At the ML-r2SCAN+rVV10 level, Fd-3m ZrW2(110) on P-4m2 AlInP2(001) [zincblende (100)] (remark: this method failed a lab check) shows a work of separation per unit area of 3.34 J m⁻².